ML estimates for real and hypothetical materials (not calculations)

Task: estimate the ML-r²SCAN result for P2Te2O9 (Cc).
Answer: largest effective e_31 of a substrate-clamped film 0.48 C m⁻²

Task: estimate the ML-r2SCAN and HSE06 result for the barium platinum iridium oxide BaPtIrO6 (P312, trigonal).
Answer: largest effective e_31 of a substrate-clamped film 0.351 C m⁻²

Q: What does ML-r2SCAN+U and HSE06 give for the cadmium cobalt tantalum oxide CdCoTa2O7 (P1, triclinic)?
A: The largest effective e_31 of a substrate-clamped film is 1.09 C m⁻².

Q: What does ML-r2SCAN+U give for LaCoSeO6 (P312, trigonal)?
A: The largest effective e_31 of a substrate-clamped film is 0.66 C m⁻².

Task: estimate the ML-r2SCAN+U and HSE06 result for Zr11SbO24 (Pmm2, orthorhombic).
Answer: largest effective e_31 of a substrate-clamped film 4.5 C m⁻²

Task: estimate the ML-r²SCAN result for the cesium sodium silver antimonide CsNaAgSb (P2_1, monoclinic).
Answer: largest effective e_31 of a substrate-clamped film 0.122 C m⁻²

Task: estimate the ML-r²SCAN result for Mg7Cd3Zn2As8 (Pmm2).
Answer: largest effective e_31 of a substrate-clamped film 0.338 C m⁻²

Q: What does ML-r2SCAN+rVV10 and r2SCAN give for Sr2CaSe3S6 (P-42_1m, tetragonal)?
A: The largest effective e_31 of a substrate-clamped film is 0.282 C m⁻².

Task: estimate the ML-r²SCAN result for RbSr(CS3)F (P-6m2, hexagonal).
Answer: largest effective e_31 of a substrate-clamped film 0.103 C m⁻²

Task: estimate the ML-r2SCAN+rVV10 and r2SCAN result for the iridium tungsten telluride Ir2WTe4 (I-42m, tetragonal).
Answer: largest effective e_31 of a substrate-clamped film 0.186 C m⁻²

Q: What does ML-r²SCAN give for Li2MgHfTe4 (I-42m)?
A: The largest effective e_31 of a substrate-clamped film is 0.152 C m⁻².

Task: estimate the ML-r²SCAN result for RbSr(CO3)I (Cmc21).
Answer: largest effective e_31 of a substrate-clamped film 0.054 C m⁻²

Q: What does ML-r²SCAN give for Zn2(TeO3)Cl2 (P-4)?
A: The largest effective e_31 of a substrate-clamped film is 0.325 C m⁻².

Task: estimate the ML-r2SCAN+rVV10 and r2SCAN result for BaTl6Cd3Ge3Te12Se2 (I-42m, tetragonal).
Answer: largest effective e_31 of a substrate-clamped film 0.37 C m⁻²

Q: What does ML-r²SCAN give for Ag3BiO3 (Pca21)?
A: The largest effective e_31 of a substrate-clamped film is 0.57 C m⁻².

Task: estimate the ML-r2SCAN+rVV10 and r2SCAN result for CdMg2Se3 (Cc).
Answer: largest effective e_31 of a substrate-clamped film 0.256 C m⁻²

Q: What does ML-r2SCAN+rVV10 and r2SCAN give for Ba2Sr7As5P3 (P3m1, trigonal)?
A: The largest effective e_31 of a substrate-clamped film is 0.110 C m⁻².

Task: estimate the ML-r2SCAN+U+rVV10 and HSE06 result for NH4Fe(NH3)O(PO4) (P2_1, monoclinic).
Answer: largest effective e_31 of a substrate-clamped film 0.256 C m⁻²

Task: estimate the ML-r2SCAN+rVV10 and r2SCAN result for Hg(NO3)2 (P2_1, monoclinic).
Answer: largest effective e_31 of a substrate-clamped film 0.250 C m⁻²

Task: estimate the ML-r²SCAN result for ordered SrZnSTe0.5Se0.5 (P3m1, trigonal).
Answer: largest effective e_31 of a substrate-clamped film 0.343 C m⁻²

Task: estimate the ML-r2SCAN+rVV10 and r2SCAN result for MgCdZn2Se4 (I-42m).
Answer: largest effective e_31 of a substrate-clamped film 0.159 C m⁻²

Task: estimate the ML-r²SCAN result for K2Li6ScPO8 (Cmc2_1, orthorhombic).
Answer: largest effective e_31 of a substrate-clamped film 0.37 C m⁻²

Task: estimate the ML-r²SCAN result for Cs3Nb3O6(BO3)2 (P31m, trigonal).
Answer: largest effective e_31 of a substrate-clamped film 1.60 C m⁻²

Task: estimate the ML-r²SCAN result for Al5As3S3 (Pmm2, orthorhombic).
Answer: largest effective e_31 of a substrate-clamped film 0.214 C m⁻²

Task: estimate the ML-r2SCAN+rVV10 and r2SCAN result for WSeS (R3m).
Answer: largest effective e_31 of a substrate-clamped film 0.251 C m⁻²

Q: What does ML-r2SCAN+U and HSE06 give for the strontium zinc palladium fluoride SrZnPdF6 (P312, trigonal)?
A: The largest effective e_31 of a substrate-clamped film is 0.100 C m⁻².

Task: estimate the ML-r²SCAN result for the barium niobium vanadium oxide BaNbVO6 (P312, trigonal).
Answer: largest effective e_31 of a substrate-clamped film 0.76 C m⁻²

Task: estimate the ML-r²SCAN result for NiInON (Pmc2_1, orthorhombic).
Answer: largest effective e_31 of a substrate-clamped film 1.03 C m⁻²

Q: What does ML-r²SCAN give for CaIn10O16 (R3m)?
A: The largest effective e_31 of a substrate-clamped film is 0.279 C m⁻².

Task: estimate the ML-r2SCAN+U and PBEsol+U result for Co2Ge3O8 (Pmn2_1, orthorhombic).
Answer: largest effective e_31 of a substrate-clamped film 0.135 C m⁻²

Task: estimate the ML-PBEsol+U result for the magnesium cobalt fluoride MgCoF4 (Cc, monoclinic).
Answer: largest effective e_31 of a substrate-clamped film 0.089 C m⁻²

Q: What does ML-r2SCAN+rVV10 and r2SCAN give for the magnesium bismuth telluride Mg4Bi2Te (I-42d, tetragonal)?
A: The largest effective e_31 of a substrate-clamped film is 0.182 C m⁻².